formula, method, remark, electron barrier from the first layer into the second [eV]
SiGe (90.625% Ge)–MgSSe (93.75% Se) heterointerface on a (001) InP substrate, ML-HSE06+SOC, this method failed a lab check, 0.70
Mg₀.₀₆₂₅Cd₀.₁₂₅Zn₀.₈₁₂₅O–AlN heterointerface on a (10−10) In₀.₁₂₅Al₀.₈₇₅N substrate, ML-HSE06+SOC, this method failed a lab check, 1.72